Predictions of a model fitted to DFT for materials that may not exist (not first-principles results):

[ML-r2SCAN meta-GGA] Mg-Zn-Ga compound Mg4Zn2Ga5 [P2/m, monoclinic]: interband ε2 (3 eV) = 8.4
[ML-r2SCAN meta-GGA] SmIrP2 (samarium iridium phosphide) [Cmce, orthorhombic]: interband ε2 (3 eV) = 14.1
[ML-r2SCAN meta-GGA] Mg3Zr4Sc3AlIn6 [Pmmn, orthorhombic]: interband ε2 (3 eV) = 13.2
[ML-r2SCAN meta-GGA] Ba8Hf2Zr2Ag3Pt5 [Cm, monoclinic]: interband ε2 (3 eV) = 7.53
[ML-r2SCAN meta-GGA] TaMnFe5Pd2W6 [Cmmm, orthorhombic]: interband ε2 (3 eV) = 21.5
[ML-r2SCAN meta-GGA] La3Ru7 [P321]: interband ε2 (3 eV) = 20.8
[ML-r2SCAN meta-GGA] Sc-Ru-In compound Sc6Ru7In16 [Fm-3m, cubic]: interband ε2 (3 eV) = 11.6
[ML-r2SCAN meta-GGA] Pd-Zn-Al compound Pd6ZnAl [P4/mmm, tetragonal]: interband ε2 (3 eV) = 10.8
[ML-r2SCAN meta-GGA] ZnGaCoCuAg4 [P-1, triclinic]: interband ε2 (3 eV) = 9.1
[ML-r2SCAN meta-GGA] Sr2Rh2O7 (strontium rhodium oxide) [Fd-3m, cubic]: interband ε2 (3 eV) = 4.63
[ML-r2SCAN meta-GGA] DyZnTl [P63/mmc]: interband ε2 (3 eV) = 14.7
[ML-r2SCAN meta-GGA] Zr-Pd-Zn compound Zr3Pd4Zn2 [C2/m, monoclinic]: interband ε2 (3 eV) = 13.1
[ML-r2SCAN meta-GGA] Y-Ir-Al compound YIr2Al5 [Immm, orthorhombic]: interband ε2 (3 eV) = 12.0
[ML-r2SCAN meta-GGA] Ca2Ga2BRh2Au2 [P2/m, monoclinic]: interband ε2 (3 eV) = 9.7
[ML-r2SCAN meta-GGA] Pt4GaSb5 (platinum gallium antimonide) [C2/m, monoclinic]: interband ε2 (3 eV) = 14.0
[ML-r2SCAN meta-GGA] Y-Ni-Pd compound YNiPd [Imma, orthorhombic]: interband ε2 (3 eV) = 12.6
[ML-r2SCAN meta-GGA] Hf2Mg23TaCu6C4 [Pmma, orthorhombic]: interband ε2 (3 eV) = 11.2
[ML-r2SCAN meta-GGA] Nd-Co-Ga compound Nd2Co15Ga2 [R-3m, rhombohedral]: interband ε2 (3 eV) = 14.9
[ML-r2SCAN meta-GGA] Sr-Pt-Ga compound Sr2PtGa3 [P-6m2, hexagonal]: interband ε2 (3 eV) = 6.48
[ML-r2SCAN meta-GGA] Tm3MgAl8 [R3m]: interband ε2 (3 eV) = 17.0
[ML-r2SCAN meta-GGA] Cu-Pd-Ni compound CuPd6Ni [P4/mmm, tetragonal]: interband ε2 (3 eV) = 9.7
[ML-r2SCAN meta-GGA] Cs4Nb48Si15Sb3P2 [C2/m, monoclinic]: interband ε2 (3 eV) = 15.9
[ML-r2SCAN meta-GGA] YMgAlPt9 [P-31m]: interband ε2 (3 eV) = 16.1
[ML-r2SCAN meta-GGA] Dy-Cu-Pb compound Dy5CuPb3 [P6_3/mcm, hexagonal]: interband ε2 (3 eV) = 11.8